Surrogate-model predictions for materials that may not exist (not first-principles results).

ML-r²SCAN run on SrCuO (P6̄m2, No. 187), (202̄1) surface finished: work function = 2.55 eV
ML-r²SCAN run on Ba₂Mn₁₇ (R3̄m, No. 166), (101̄1) surface finished: work function = 2.78 eV